Task: estimate the ML-r2SCAN+rVV10 result for Ga2SnTe4 [No. 66].
Answer: hole effective mass 0.4 m₀

Q: What does ML-r2SCAN+U give for BaTiV(PO4)3 [Cc]?
A: The hole effective mass is 14 m₀.

Task: estimate the ML-r2SCAN+U result for Cs6Ba3Mn10O22 [No. 63].
Answer: hole effective mass 20 m₀

Task: estimate the ML-r2SCAN, without spin-orbit coupling, averaged at 300 K, over all directions result for BeAl2SiAs4 [No. 7].
Answer: ⟨mh*⟩ 0.5 m₀

Q: What does ML-r2SCAN give for RuOCl2 [No. 71]?
A: The hole effective mass is 0.4 m₀.

Task: estimate the ML-r2SCAN+rVV10 result for HfIn6As10O25 [P3m1].
Answer: hole effective mass 6 m₀

Task: estimate the ML-r2SCAN result for Li4MoO5 [No. 15].
Answer: hole effective mass 3 m₀

Task: estimate the ML-r2SCAN+rVV10 result for Ba3Ga2Te6 [No. 15].
Answer: hole effective mass 0.7 m₀

Task: estimate the ML-r2SCAN+U result for NaPb2MoF8 [P2/m].
Answer: hole effective mass 4 m₀

Q: What does ML-r2SCAN+rVV10 give for Ca2InAlSe5 [No. 36]?
A: The hole effective mass is 1.4 m₀.

Q: What does ML-r2SCAN+rVV10 give for NaInBiSb3 [No. 62]?
A: The hole effective mass is 0.4 m₀.

Q: What does ML-r2SCAN+U give for NaCrHf2Cl11 [No. 2]?
A: The hole effective mass is 25 m₀.

Q: What does ML-r2SCAN give for Li2CaTiO4 [No. 136]?
A: The hole effective mass is 2.7 m₀.

Task: estimate the ML-r2SCAN result for K2Ca5H8W2N10 [C2/c].
Answer: hole effective mass 7 m₀

Task: estimate the ML-r2SCAN+rVV10 result for VAgBiPS6 [No. 148].
Answer: hole effective mass 3 m₀

Task: estimate the ML-r2SCAN+U result for Cs2ZrI2Br4 [No. 139].
Answer: hole effective mass 1.4 m₀

Task: estimate the ML-HSE06 result for Sr2Ti2V3O11 [No. 2].
Answer: hole effective mass 3 m₀

Q: What does ML-r2SCAN give for NaH2PO4·H2O [No. 33]?
A: The hole effective mass is 20 m₀.

Task: estimate the ML-r2SCAN result for CdH6C2Se3O6 [No. 2].
Answer: hole effective mass 3.0 m₀

Q: What does ML-r2SCAN+rVV10 give for C10H7IClNO [No. 2]?
A: The hole effective mass is 6 m₀.

Task: estimate the ML-r2SCAN result for Ba24Cr7TeO48 [No. 8].
Answer: hole effective mass 15 m₀

Task: estimate the ML-r2SCAN+rVV10 result for C7H5KOSe [No. 15].
Answer: hole effective mass 6 m₀

Task: estimate the ML-r2SCAN+rVV10 result for Cs2LiGaAs2 [No. 72].
Answer: hole effective mass 0.9 m₀

Task: estimate the ML-r2SCAN result for Zn4Al6MoO16 [No. 217].
Answer: hole effective mass 7 m₀